Surrogate-model predictions for known or invented materials

* CuScTeS [P3m1]: ML-r2SCAN+rVV10 hole mass 0.43 m_e
* ordered Cs<sub>0.5</sub>Rb<sub>0.5</sub>TmO<sub>2</sub> [#166]: ML-r2SCAN+rVV10 hole mass 2.22 m_e
* La<sub>2</sub>Te<sub>3</sub> [#15]: ML-r²SCAN hole mass 0.65 m_e
* SrHo2Tl2ZnTe6 [Pnma]: ML-r²SCAN hole mass 0.47 m_e
* Rb2ReBr2Cl4 [C2/m]: ML-r2SCAN+rVV10 hole mass 3.4 m_e
* (NH<sub>4</sub>)<sub>2</sub>Mn(SO<sub>4</sub>)Cl<sub>3</sub> [#1]: ML-r2SCAN+U+rVV10 hole mass 7.8 m_e
* K<sub>8</sub>La<sub>3</sub>Pu<sub>2</sub>Fe<sub>3</sub>Br<sub>12</sub>Cl<sub>18</sub> [#5]: ML-r2SCAN+U hole mass 36 m_e
* Cs<sub>3</sub>Cr<sub>7</sub>Se<sub>7</sub>Br<sub>4</sub>Cl<sub>6</sub> [#2]: ML-r2SCAN+rVV10 hole mass 3.04 m_e
* Zn4CsAs2P [P4/mmm]: ML-r²SCAN hole mass 0.57 m_e
* SrMgBe3Rh2Se8 [Pmmn]: ML-r²SCAN hole mass 1.03 m_e
* LiNa2SbCl6 [R3]: ML-r2SCAN+rVV10 hole mass 6.3 m_e
* NiSc<sub>2</sub>O<sub>5</sub> [#11]: ML-r2SCAN+U hole mass 2.79 m_e